# Learned estimates of DFT results for possibly hypothetical materials

crystal; space group; theory; electrical resistivity at 300 K [micro-ohm cm]
HfV24Pd5 intermetallic; Ibam, #72; ML-DFT-PBEsol; 95
CoPt3Bi8 intermetallic; P2/m, #10; ML-DFT (r2SCAN); 20.1